Formula	Symmetry	Case	Method	Remark	Result
ordered BeTe0.125Se0.875	F-43m, cubic	Te-on-Se antisite defect (Te_Se), under the most favorable growth conditions for the defect	ML-r²SCAN with HSE06 band edges	further charges may be stable	formation energy with Fermi level in mid gap 0.1 eV
Cs4Li4CeTiO8	R-3, rhombohedral	-	ML-r2SCAN	-	bulk modulus 50 GPa